Approximate values: calculated results with some random noise added.

For 1L-In2Se3-oct/1L-PtTe<sub>2</sub> (remark: unreliable, as it has next to no gap), we find the approximate r²SCAN+rVV10 with HSE06 band edges conduction-band edge of In<sub>2</sub>Se<sub>3</sub>-oct above that of PtTe<sub>2</sub> to be about -1.25 eV.
This section concerns 1L-Bi<sub>2</sub>Te<sub>3</sub>/1L-InSe, whose conduction-band edge of Bi<sub>2</sub>Te<sub>3</sub> above that of InSe in approximate r²SCAN+rVV10 with HSE06 band edges is -1.08 eV.
Within the approximate r²SCAN+rVV10 with HSE06 band edges approximation, the conduction-band edge of CF above that of Mo<sub>0.25</sub>W<sub>0.75</sub>S<sub>2</sub> for 1L-CF/1L-Mo<sub>0.25</sub>W<sub>0.75</sub>S<sub>2</sub> takes the value -0.6 eV.
Approximate r²SCAN+rVV10 with HSE06 band edges conduction-band edge of Mo<sub>0.5</sub>W<sub>0.5</sub>Te<sub>2</sub> above that of InSe for 1L-Mo<sub>0.5</sub>W<sub>0.5</sub>Te<sub>2</sub>/1L-InSe: about 0.59 eV.
Using approximate r²SCAN+rVV10 with HSE06 band edges, we find that the conduction-band edge of ZrNCl above that of MoSi<sub>2</sub>N<sub>4</sub> for ZrNCl on MoSi2N4 is about -1.1 eV.
